crystal	space group	functional	resistivity times mean free path along worst axis [×10⁻¹⁶ Ω m²]
TaVRhPt	No. 47	ML-DFT-r2SCAN	14
NdCo12Ni6	No. 166	ML-DFT-r2SCAN	16
AuCa2S	R-3m	ML-DFT-r2SCAN	32
WCr2S	No. 12	ML-DFT-r2SCAN	68